Estimates, from a fitted model

ML-estimated volume per atom [Å³]:
AuN5S4Br4: 22.8
Ca2Si7O16: 11.51
Gd-Ga-Fe compound Gd6GaFe2: 25.3
AlBi2Se2ICl4 (P-1): 29.3
Ta-Rh compound Ta4Rh5: 15.40
EuNi4As2: 14.86
erbium iron phosphide ErFe2P2 (I4/mmm): 13.98
AgHgSeBr: 27.9
La3P2N6: 14.18
CsHgC3N3O3: 17.70
AsFe3N: 11.15
Mg-Cr-Ni compound MgCrNi2: 13.03
Zr0.44Bi0.56F1.893: 16.87
Tb-Mn-Rh compound TbMn0.4Rh1.6: 17.76
Cs4Ca2PdF12: 18.73
C3H12TeO: 10.20
Cd2PClO4: 14.48
Ce-In-Co compound Ce2In19Co6: 21.1
Ca2LiReO6: 11.39
H8WO4N2: 9.22
KBSe2: 27.4
K3YbGe3H2O10: 14.41
ZnH10O4Se2Br2 (P21/c): 13.60
LiNiAsO4: 10.60